Machine-learning estimates, not calculations

the rutile-type RuO₂(101)/hexagonal BaAgP(0001) interface was studied in estimated r2SCAN+rVV10 (remark: this method failed a lab check: work of separation), where its ideal work of separation equals 1.06 J m-2.